# Machine-learning estimates for real and hypothetical materials (not calculations)

With ML-r2SCAN, we obtain for a-Al₀.₆₁Si₀.₃₉O₁.₄₅N₀.₁₆ (remark: a learned potential made the glass) a predicted band gap including tail states of 3.76 eV.

With ML-r2SCAN+D3, we obtain for amorphous Sb19In15Te49Se17 (remark: a learned potential made the glass) a predicted energy gap excluding band tails of 1.15 eV.

Calculations on a-Ge₁₃As₆Te₂₁S₆₀ (at.%) with ML-r2SCAN+D3 (remark: a learned potential made the glass) yield a predicted energy gap excluding band tails of 1.65 eV.

With ML-HSE06, we obtain for a-Al₂O₃–SiO₂–La₂O₃ (37 mol% Al₂O₃, 42.5 mol% SiO₂, 20.5 mol% La₂O₃) (remark: a learned potential made the glass) a predicted band gap including tail states of 5.53 eV.